{"formula": "amorphous As27Se39S34", "xc": "ML-r2SCAN+rVV10", "remark": "a learned potential made the glass", "formation energy E_f [eV atom⁻¹]": 0.01}
{"formula": "amorphous Ge69Si9Te22", "xc": "ML-r2SCAN+rVV10", "remark": "a learned potential made the glass", "formation energy E_f [eV atom⁻¹]": 0.15}
{"formula": "amorphous SiO2–Ga2O3–ZnO–WO3 (37 mol% SiO2, 15.6 mol% Ga2O3, 25.4 mol% ZnO, 22 mol% WO3)", "xc": "ML-r2SCAN+rVV10", "remark": "a learned potential made the glass", "formation energy E_f [eV atom⁻¹]": -2.29}
{"formula": "amorphous Te0.41Ti0.33Si0.26O1.19N0.54", "xc": "ML-r2SCAN+rVV10", "remark": "a learned potential made the glass", "formation energy E_f [eV atom⁻¹]": -1.90}
{"formula": "amorphous Co63Zr19Ga18 (at.%)", "xc": "ML-DFT (r2SCAN)", "remark": "a learned potential made the glass", "formation energy E_f [eV atom⁻¹]": -0.12}
{"formula": "amorphous Li2O–HfO2–SiO2 (42.9 mol% Li2O, 52.9 mol% HfO2, 4.3 mol% SiO2)", "xc": "ML-r2SCAN+rVV10", "remark": "a learned potential made the glass", "formation energy E_f [eV atom⁻¹]": -3.05}
{"formula": "amorphous Al61Lu39 oxide", "xc": "ML-r2SCAN+rVV10", "remark": "a learned potential made the glass", "formation energy E_f [eV atom⁻¹]": -3.45}
{"formula": "amorphous Ge46Ga18Se36", "xc": "ML-r2SCAN+rVV10", "remark": "a learned potential made the glass", "formation energy E_f [eV atom⁻¹]": -0.16}
{"formula": "amorphous In2O3–SiO2–ZnO (25.8 mol% In2O3, 40.3 mol% SiO2, 34 mol% ZnO)", "xc": "ML-r2SCAN+rVV10", "remark": "a learned potential made the glass", "formation energy E_f [eV atom⁻¹]": -2.17}
{"formula": "amorphous Si83Zr15B2 oxynitride with 10% N", "xc": "ML-r2SCAN+rVV10", "remark": "a learned potential made the glass", "formation energy E_f [eV atom⁻¹]": -2.81}
{"formula": "amorphous B2O3–TiO2–Na2O (32.4 mol% B2O3, 56.1 mol% TiO2, 11.5 mol% Na2O)", "xc": "ML-r2SCAN+rVV10", "remark": "a learned potential made the glass", "formation energy E_f [eV atom⁻¹]": -2.83}
{"formula": "amorphous Ge43As9Se48 (at.%)", "xc": "ML-r2SCAN+rVV10", "remark": "a learned potential made the glass", "formation energy E_f [eV atom⁻¹]": -0.11}
{"formula": "amorphous Hf0.7Si0.16Al0.14O0.77N0.77", "xc": "ML-r2SCAN+rVV10", "remark": "a learned potential made the glass", "formation energy E_f [eV atom⁻¹]": -2.51}
{"formula": "amorphous ZnO–GeO2–In2O3 (80.2 mol% ZnO, 15.6 mol% GeO2, 4.2 mol% In2O3)", "xc": "ML-r2SCAN+rVV10", "remark": "a learned potential made the glass", "formation energy E_f [eV atom⁻¹]": -1.62}
{"formula": "amorphous Ti0.93Zr0.07O0.9N0.73", "xc": "ML-r2SCAN+rVV10", "remark": "a learned potential made the glass", "formation energy E_f [eV atom⁻¹]": -2.41}
{"formula": "amorphous Ge18Te6Se76 (at.%)", "xc": "ML-r2SCAN+rVV10", "remark": "a learned potential made the glass", "formation energy E_f [eV atom⁻¹]": -0.07}